Surrogate-model predictions

Formula, Symmetry, System, Theory, Remark, Result
3C-SiC, F-43m, Al on C's site next to N on C's site, ML-estimated hybrid DFT (HSE06), shallow levels aren't counted, (+1/0) CTL above the VBM 0.93 eV
zinc-blende SiGe, F-43m, "Cu on Ge's site next to interstitial Cu, an ordered alloy", ML-estimated hybrid DFT (HSE06), -, "binding energy (E_F = E_v + E_g/2, energy cost of separating the pair) 1.16 eV"